compound, space group, system, theory, remark, result
body-centered cubic niobium, -, dilute Au dopant, ML-DFT-r2SCAN, -, solution enthalpy referenced to the pure solute element -0.66 eV
Pt(001)–Sc-terminated ScB2(0001) (aluminium diboride structure) interface, -, -, ML-r2SCAN+rVV10, this method failed a lab check, separation work 5.74 J m⁻²
glassy silicon scandium lanthanum oxynitride (Si0.67Sc0.21La0.12O1.138N0.465), -, -, ML-DFT-r2SCAN, a learned potential made the glass, form. energy -2.58 eV per atom
Li2SnSeS4(100), "I-42m, No. 121", -, ML-DFT-r2SCAN, -, surface energy σ 0.26 J m⁻²
CoV2O2F8, "C2/m, No. 12", -, ML-r2SCAN+rVV10, without LO-TO splitting, highest Γ-point phonon frequency 1037 1/cm
Ta3V2Ge3, P63/mcm, (11-20) surface, ML-DFT-r2SCAN, -, surface energy σ 2.08 J m⁻²
glassy Zn0.57Zr0.25In0.18O1.34, -, -, ML-r2SCAN+rVV10, a learned potential made the glass, elastic modulus 105 GPa
Pt2Ge(10-10) [P-62m]/MgTa2O6(100) [P42/mnm] contact, -, -, ML-r2SCAN+rVV10 with HSE06 band edges, this method failed a lab check, Schottky barrier height for electrons 0.92 eV
La32Ge24Te7Se, Immm, -, ML-DFT-r2SCAN, without LO-TO splitting, highest Γ-point phonon frequency 201 1/cm
K8Rb4B3N6Cl3(100), "P-1, No. 2", -, ML-DFT-r2SCAN, -, ionisation energy 2.06 eV
PoZnGaAl2, "I-4m2, No. 119", -, ML-DFT-r2SCAN, -, ΔHf 0.04 eV per atom
"Ga0.625Al0.375N/Zn0.8125Cd0.1875O interface, strained to ZnO (0001)", -, -, ML-HSE06 + SOC, this method failed a lab check, Ev(Al0.375Ga0.625N) - Ev(Cd0.1875Zn0.8125O) -0.30 eV
ScCl3(0001) [R-3]/SrCu2O2(100) [I41/amd], -, -, ML-r2SCAN+rVV10, this method failed a lab check, ideal work of separation (W_sep) 0.36 J m⁻²
Pr2CdSi2, "I4/mmm, No. 139", -, ML-DFT-r2SCAN, -, electron-phonon resistivity at 300 K 42.2 uOhm cm
glassy silicon yttrium oxynitride (Si0.54Y0.46O1.098N0.448), -, -, ML-DFT-r2SCAN, a learned potential made the glass, estimated energy gap including band tails 3.59 eV
amorphous SiO2/HfO2 with an oxide layer of 75% Ba and 25% Ti, -, -, ML-DFT-r2SCAN, a learned potential made the glass; this method failed a lab check; the HfO2 is largely crystalline, ΔVt -1.120 V
GaN(000-1) covered by ZrSi, -, -, ML-DFT-r2SCAN, -, specific interface energy γi 0.62 J m⁻²
"largely disordered Pt3Zr deposited on a-ZrO2, interfacial oxygen 7 nm⁻²", -, -, ML-DFT-r2SCAN, a learned potential made the glass; this method failed a lab check, effective workfunction Φ_eff 4.99 eV
C22H42N4ZnO6, "P-1, No. 2", -, ML-r2SCAN+rVV10, -, CBM effective mass 10.3 m_e
SrGa2I6, R3, (10-17) surface, ML-r2SCAN+rVV10, -, ionisation energy 6.34 eV
glassy Se0.49Sb0.34In0.17, -, -, ML-DFT-r2SCAN, a learned potential made the glass, εs 32.7
R-3m RbLaO2(0001) on C2/c Ta2O5(111), -, -, ML-r2SCAN+rVV10 with HSE06 band edges, -, Ev(RbLaO2) - Ev(Ta2O5) 3.88 eV
Tb6Hf2V5Re3B32, "Pm, No. 6", -, ML-DFT-HSE06, 4f levels left out, estimated Eg 0.00 eV
sulvanite-type copper tantalum telluride, -, H_{i} defect, ML-DD-RSH-CAM, further charges may be stable, (+1/0) donor level above the valence band 0.55 eV
Li4Be2InVS8, "P21/c, No. 14", -, ML-DFT-HSE06, -, estimated Eg 2.24 eV
SiBiRh2O6, "R3, No. 146", -, ML-DFT-HSE06, -, estimated Eg 1.27 eV
BaNi2Sn, "C2/m, No. 12", -, ML-DFT-r2SCAN, -, incompressibility 58 GPa
MnAl3Ga6Fe6Ag, "Immm, No. 71", -, ML-DFT-r2SCAN, -, estimated Eg 0.00 eV
"crystalline Ni3Pt deposited on a-HfO2, interfacial oxygen 2 nm⁻²", -, -, ML-DFT-r2SCAN, a learned potential made the glass, unrelaxed W_sep 1.94 J m⁻²
Ba2MgPtO6, P21/c, -, ML-DFT-r2SCAN, without LO-TO splitting, highest Γ-point phonon frequency 706 1/cm
Al3Sn3P4S13, "P21/c, No. 14", -, ML-r2SCAN+rVV10, -, valence-band hole effective mass 2.32 m_e
amorphous In66H34 at 1.715 g/cm³, -, -, ML-r2SCAN+rVV10, a learned potential made the glass, energy of formation from the elements 0.01 eV per atom